Estimates, from a fitted model

Li3ZrMnN3 features an ML-estimated band gap energy of 0.72 electron volts. Na2Si2Se5 features an ML-estimated band gap energy of 2.81 electron volts. Hf2Co5Ni3 features an ML-estimated Poisson's ratio of 0.25. Tb3Rh4Sn13 features an ML-estimated Debye temperature of 251 K. BaIN (R3m) features an ML-estimated highest Γ-point phonon frequency of 1163 cm-1. SmRh2Al2 features an ML-estimated Debye temperature of 266 K. KBaCO3F features an ML-estimated band gap energy of 6.60 electron volts. Ba3N2 features an ML-estimated bulk modulus of 31.1 GPa. Eu2SnGe2 (P4/mbm) features an ML-estimated total thermal conductivity of 0.08 W/(cm K). Rb2ZnHgI6 features an ML-estimated average atomic volume of 43 Å^3. Sr3LaMo3ClO10 features an ML-estimated formation enthalpy of -2.76 eV/at.. F-43m Al2Se1.66Te1.34 features an ML-estimated band gap energy of 2.80 electron volts.